{"formula": "crystalline HfWN2/a-HfO2 stack", "xc": "ML-r2SCAN", "remark": "a learned potential made the glass", "unrelaxed interfacial separation energy per unit area [J m-2]": 1.46}
{"formula": "Nb3Pb/a-Al2O3 stack, with 2 O/nm² at the interface", "xc": "ML-r2SCAN", "remark": "a learned potential made the glass", "unrelaxed interfacial separation energy per unit area [J m-2]": 1.58}
{"formula": "Zn3Ti/a-Al2O3 stack", "xc": "ML-r2SCAN", "remark": "a learned potential made the glass", "unrelaxed interfacial separation energy per unit area [J m-2]": 1.23}
{"formula": "Tc/a-HfO2 stack", "xc": "ML-r2SCAN", "remark": "a learned potential made the glass", "unrelaxed interfacial separation energy per unit area [J m-2]": 2.63}
{"formula": "La3Nb/a-HfO2 stack", "xc": "ML-r2SCAN", "remark": "a learned potential made the glass", "unrelaxed interfacial separation energy per unit area [J m-2]": 3.09}
{"formula": "AuCu/a-ZrO2 stack, with 2 O/nm² at the interface", "xc": "ML-r2SCAN", "remark": "a learned potential made the glass", "unrelaxed interfacial separation energy per unit area [J m-2]": 1.93}
{"formula": "Mo3Re on amorphous HfO2 with 2 O/nm² between them", "xc": "ML-r2SCAN", "remark": "a learned potential made the glass", "unrelaxed interfacial separation energy per unit area [J m-2]": 3.01}
{"formula": "Ti3Sr/a-HfSiO4 stack", "xc": "ML-r2SCAN", "remark": "a learned potential made the glass", "unrelaxed interfacial separation energy per unit area [J m-2]": 2.44}
{"formula": "PtSn/a-SiO2 stack", "xc": "ML-r2SCAN", "remark": "a learned potential made the glass", "unrelaxed interfacial separation energy per unit area [J m-2]": 0.07}
{"formula": "crystalline Ru3Mo/a-HfO2 stack, with 2 O/nm² at the interface", "xc": "ML-r2SCAN", "remark": "a learned potential made the glass", "unrelaxed interfacial separation energy per unit area [J m-2]": 2.20}
{"formula": "AlY/a-SiO2 stack", "xc": "ML-r2SCAN", "remark": "a learned potential made the glass", "unrelaxed interfacial separation energy per unit area [J m-2]": 2.35}
{"formula": "PtFe/a-SiO2 stack", "xc": "ML-r2SCAN", "remark": "a learned potential made the glass", "unrelaxed interfacial separation energy per unit area [J m-2]": 0.72}
{"formula": "Ni3Ga/a-SiO2 stack", "xc": "ML-r2SCAN", "remark": "a learned potential made the glass", "unrelaxed interfacial separation energy per unit area [J m-2]": 0.44}
{"formula": "La3Ru/a-HfO2 stack", "xc": "ML-r2SCAN", "remark": "a learned potential made the glass", "unrelaxed interfacial separation energy per unit area [J m-2]": 2.89}
{"formula": "AlTl3/a-HfO2 stack", "xc": "ML-r2SCAN", "remark": "a learned potential made the glass", "unrelaxed interfacial separation energy per unit area [J m-2]": 0.84}
{"formula": "crystalline Rh3Ta/a-Al2O3 stack", "xc": "ML-r2SCAN", "remark": "a learned potential made the glass", "unrelaxed interfacial separation energy per unit area [J m-2]": 2.41}